ML estimates for possibly hypothetical materials (not simulated directly)

ML-HSE06+SOC run on InAsP (P fraction 0.875)–AlAsSb (Sb fraction 0.25) heterointerface grown on InAs(001) (remark: this method failed a lab check) finished: CBM of AlAs0.75Sb0.25 relative to InAs0.125P0.875 = 0.50 eV
ML-HSE06+SOC run on ZnS0.25Se0.625Te0.125–SiGe (Ge fraction 0.21875) heterointerface grown on AlAs0.875P0.125(001) (remark: this method failed a lab check) finished: CBM of Si0.78125Ge0.21875 relative to ZnS0.25Se0.625Te0.125 = -0.44 eV
ML-HSE06+SOC run on In0.1875Al0.125Ga0.6875As0.875P0.125/GaAs0.875P0.125 on GaP(110) (remark: this method failed a lab check) finished: CBM of GaAs0.875P0.125 relative to In0.1875Al0.125Ga0.6875As0.875P0.125 = 0.20 eV
ML-HSE06+SOC run on Si0.3125Ge0.6875/In0.25Al0.3125Ga0.4375As on GaAs(001) (remark: this method failed a lab check) finished: CBM of In0.25Al0.3125Ga0.4375As relative to Si0.3125Ge0.6875 = 0.14 eV